Compound	Theory	GB segregation free energy [eV]
Ru in the Al matrix (T = 450 K)	ML-r2SCAN meta-GGA	-0.48
Ti in Ru at 500 K	ML-r2SCAN meta-GGA	-0.28
Mg in the Cu matrix (T = 900 K)	ML-r2SCAN meta-GGA	-0.44
Ba in the Rh matrix (T = 600 K)	ML-r2SCAN meta-GGA	-2.16
Re in the Cu matrix (T = 700 K)	ML-r2SCAN meta-GGA	-0.26
Si in Ni at 550 K	ML-r2SCAN meta-GGA	-0.41
O in Ag at 600 K	ML-r2SCAN meta-GGA	-0.36
K in the Ag matrix (T = 700 K)	ML-r2SCAN meta-GGA	-0.80
Zn in the Ni matrix (T = 600 K)	ML-r2SCAN meta-GGA	-0.17
Ga in Ag at 900 K	ML-r2SCAN meta-GGA	-0.20
Fe in the Mo matrix (T = 900 K)	ML-r2SCAN meta-GGA	-0.60
Ta in the Al matrix (T = 400 K)	ML-r2SCAN meta-GGA	-0.33